At the ML-r2SCAN meta-GGA level, crystalline Mn on amorphous Al2O3 (remark: a learned potential made the glass; this method failed a lab check) shows a gate electrode EWF of 4.35 eV.
At the ML-r2SCAN meta-GGA level, amorphous Ca17Fe83 (remark: a learned potential made the glass; the modulus is about 15% above a fully relaxed glass's) shows a Young modulus of 80 GPa.
According to ML-r2SCAN meta-GGA, the La3IrS2 (010) surface (Immm) has a work function Φ of 2.61 eV.
At the ML-DD-RSH-CAM level, Rb vacancy in Rb2La(H2Cr2O7)2·2H2O (P-1) (remark: further charges may be stable) shows a (0/-1) acceptor level above the valence band of 1.99 eV.
At the ML-r²SCAN+rVV10 level, the (11-20) surface of ScAl2V6In3N4 (P3m1) shows a surface energy per unit area of 1.84 J/m².
At the ML-HSE06 hybrid DFT level, PaTeS2 (P-1) shows an estimated energy gap of 0.26 eV.
According to ML-r2SCAN meta-GGA, amorphous Si57Al23La20 oxide (remark: a learned potential made the glass) has an estimated bandgap energy with band tails included of 4.38 eV.
At the ML-r²SCAN+U level, Ba3Fe2Ge4O14 (C2) (at 300 K) shows a lattice thermal conductivity κl in the absence of isotopic disorder of 2.52 W/(m K).